Crystal & Method & Remark & Ideal work of separation (W_sep) [J/m2] \\
\hline
ScAlN₂ (010) [wurtzite (10-10)]/monoclinic HfO₂ (111̄) stack & ML-r2SCAN+rVV10 & this method failed a lab check & 1.93 \\